These calculated values have been blurred a little, so none is exact.

The short answer is that the approximate hybrid DFT (HSE06) pair binding energy (positive = bound) for neutral defects for substitutional Al paired with a H interstitial (Al$_\text{Si}$–H$_\text{i}$) in silicon (Si) is 2.1 eV.
Modelling an Al vacancy defect paired with a H interstitial (Vac$_\text{Al}$–H$_\text{i}$) in θ-alumina (No. 12) with approximate hybrid DFT (HSE06), one finds that the pair binding energy (positive = bound) for neutral defects is about 6.43 eV.
Evaluating the pair binding energy (positive = bound) for neutral defects for S substituting for N paired with a N vacancy defect (S$_\text{N}$–Vac$_\text{N}$) in aluminum nitride (AlN) with approximate hybrid DFT (HSE06) gives about 2.44 eV.
For a H interstitial paired with a H interstitial (H$_\text{i}$–H$_\text{i}$) in zirconium silicate (ZrSiO$_4$) (No. 141), the pair binding energy (positive = bound) for neutral defects at the approximate hybrid DFT (HSE06) level of theory is 3.76 eV.
The pair binding energy (positive = bound) for neutral defects obtained with approximate hybrid DFT (HSE06) for N substituting for O paired with Na substituting for Zn (N$_\text{O}$–Na$_\text{Zn}$) in zinc oxide (ZnO) (remark: a level of Na_Zn may be missing) is about 1.89 eV.
For N substituting for O paired with a Ga vacancy defect (N$_\text{O}$–Vac$_\text{Ga}$) in IGZO (InGaZnO$_4$) (No. 10, an ordered alloy) (remark: the host may rearrange around N_O–v_Ga(0); the host may rearrange around v_Ga(0); v_Ga can rearrange into a lower defect), the pair binding energy (positive = bound) for neutral defects at the approximate hybrid DFT (HSE06) level of theory is 3.8 eV.
Approximate hybrid DFT (HSE06) pair binding energy (positive = bound) for neutral defects for Al substituting for Ti paired with Y substituting for Ti (Al$_\text{Ti}$–Y$_\text{Ti}$) in anatase titanium dioxide (No. 141): about 0.67 eV.
Applied to Mg on Al's site next to N on O's site in α-Al2O3 (R-3c), approximate hybrid DFT (HSE06) gives the pair binding energy (positive = bound) for neutral defects as 1.3 eV.
